| formula | symmetry | theory | shear modulus [GPa] |
|---|---|---|---|
| tetragonal Ru2HfPb2Y2Ba2As2O8 | I4/mmm | ML-DFT-LDA | 58 |
| trigonal SnGaIn4Ba2 | P-3m1 | ML-r2SCAN meta-GGA | 18 |
| orthorhombic SnCu3Mg4 | Immm | ML-r2SCAN meta-GGA | 30 |
| HfTa2Pt2CuInSn2 | Imm2 | ML-r2SCAN meta-GGA | 71 |